Rough figures, taken from calculations and perturbed at random

[approximate HSE06] polar orthorhombic HfO2, F_O-Y_Hf complex: binding energy with pair and constituents neutral = 5.41 eV
[approximate r2SCAN] Al2O3 in C2/m, C migration by the vacancy mechanism, θ-phase, on O's site, paired with a vacancy of O, charge 0 (remark: r2SCAN's barrier changed by +0.39 eV from the smaller supercell to the larger, so it may not be converged in the cell's size): rate-limiting migration barrier (along [0 1 0]) = 3.4 eV
[approximate HSE06] α-quartz SiO2 in P3221, C on the Si sublattice paired with substitutional C on the Si site at nearest-neighbour distance (remark: the host may rearrange around C_Si–C_Si(-1); the host may rearrange around C_Si–C_Si(-2); some electrons of C_Si–C_Si(-2) may be the host's own): -1/-2 charge-state transition energy above the VBM = 7.1 eV
[approximate HSE06] ZrSiO4 in I41/amd, vacancy on the O site next to a V_Zr vacancy (remark: the host may rearrange around v_O–v_Zr(+2); v_O–v_Zr(+2) may not be converged): CBM-referenced depth of ε(+2/0) = 5.29 eV
[approximate HSE06] ZnTe in F-43m, N_Te-H_i complex (remark: the host may rearrange around N_Te–H_i(-2)): charge transition level (0/-2) below the conduction band minimum = 0.15 eV
[approximate HSE06] diamond cubic Si, complex of a Pt atom occupying a Si site and an O interstitial: position of the 0/-1 level above the VBM = 0.82 eV
[approximate HSE06] Hf0.5Zr0.5O2 in hafnia's polar orthorhombic form, with Hf and Zr in alternate (001) planes, N substituting for O next to a W_Hf substitution (remark: a level of N_O–W_Hf may be missing): ε(0/-1) referenced to the valence band edge = 4.07 eV
[approximate HSE06] monoclinic ZrO2, nearest-neighbor pair of La replacing a Zr atom and Hf replacing a Zr atom: neutral binding energy = 0.45 eV
[approximate HSE06] wurtzite GaN, Al on Ga's site next to Cd on Ga's site: energy gain upon Al_Ga(0) + Cd_Ga(-1) → Al_Ga–Cd_Ga(-1) = -0.16 eV
[approximate HSE06] germanium, C replacing a Ge atom paired with a V_Ge vacancy: 0/-1 transition level relative to the CBM (downward) = 0.71 eV
[approximate HSE06] 4H-SiC in P63mc, F on C's site next to Sc on Si's site: E_B (neutral) = 4.55 eV
[approximate HSE06] SiGe, ordered as zinc blende (the real alloy is random), nearest-neighbor pair of interstitial O and substitutional B on the Ge sublattice: binding energy for E_F pinned at the conduction band's bottom = 0.78 eV